A fitted model's guesses for known or invented materials:

* Pm-3m VIr3(100) on I-42m Cu2ZnSiTe4(001): ML-r²SCAN+rVV10 with HSE06 band edges (remark: this method failed a lab check) Ec − EF at the interface 0.61 eV
* CuGa₂ contact on c-BN(110): ML-r2SCAN specific interface energy γi 3.52 J m-2
* A15 Nb₃Te(110)/trigonal La₂O₃(01-11) junction: ML-r²SCAN+rVV10 (remark: this method failed a lab check) ideal work of separation (W_sep) 1.88 J m-2
* film of crystalline CuMo on a-HfSiO₄: ML-r2SCAN (remark: a learned potential made the glass) unrelaxed Wad 1.45 J m-2
* Pd₈AuSi₂(107) surface (Immm): ML-r2SCAN surface energy per unit area 1.48 J m-2
* BaHf(NbO₄)₂ (C2/m): ML-HSE06 high-frequency dielectric constant 3.22
* tetragonal InGaP₂(100) [zincblende (110)]/SiC(110) (F-43m) heterostructure: ML-r²SCAN+rVV10 with HSE06 band edges ΔEv (InGaP₂ relative to SiC) 0.92 eV
* cubic SrO(100)/orthorhombic Rh₂S₃(100) heterostructure: ML-r²SCAN+rVV10 with HSE06 band edges ΔEv (SrO relative to Rh₂S₃) -1.09 eV
* Mn11As8 (Pnma), (001) surface: ML-RPBE DFT-RPBE adsorption energy E_ads of S -1.44 eV
* La₂Pd₆Sb(01-12) surface (R-3m): ML-r2SCAN surface energy per unit area 1.06 J m-2
* single-layer MoSSe (Se side down) contacted by Au(110): ML-r²SCAN+rVV10 with HSE06 band edges (remark: this method failed a lab check) Ec − EF at the interface 0.74 eV
* Zn₁₃Al₃ (Fm-3), Zn vacancy migration, path: the easiest: ML-r²SCAN+rVV10 on a learned potential's paths migration energy 0.34 eV
* film of crystalline Ta₃Pt on a-Al₂O₃, with 2 O/nm² at the interface: ML-r2SCAN (remark: a learned potential made the glass; this method failed a lab check) effective work function (EWF) 4.13 eV
* FeRhMn (Cmcm): ML-r2SCAN shear modulus μ 71 GPa
* Tl₃VS₄ (I-43m), Tlᵢ diffusion, ion charge: 1, path: the easiest: ML-r²SCAN+rVV10 on a learned potential's paths migration energy 0.05 eV
* C₂₂H₂₂Ag₂N₈O₆Mo₂ (P-1): ML-r²SCAN+rVV10 heat of formation -0.20 eV atom⁻¹
* MgScGaS₄ (Imma): ML-r2SCAN electron effective mass m* 0.244 mₑ
* Ti₆As₅(20-1) surface (C2/m): ML-r2SCAN surface energy per unit area 1.09 J m-2
* trigonal Ni₂In₃(0001)/MAX-phase Ti₂AlN(0001) junction: ML-r²SCAN+rVV10 (remark: this method failed a lab check) ideal work of separation (W_sep) 3.36 J m-2
* RbAuI2Br2 (Pmc21): ML-r²SCAN+rVV10 mh* 1.48 mₑ
* (NH₄)₂KGaF₆ (Fm-3m): ML-r2SCAN bulk modulus B0 39.6 GPa
* In₅Sb₃S₃(110) surface (Pmm2): ML-r²SCAN+rVV10 surface energy per unit area 0.49 J m-2
* SrCaMgZnTe2Se2 (C2221), (310) surface: ML-r²SCAN+rVV10 E_vac − E_VBM 5.13 eV
* Ti₂TaPt (P4₂/mmc): ML-r2SCAN plasma energy 3.31 eV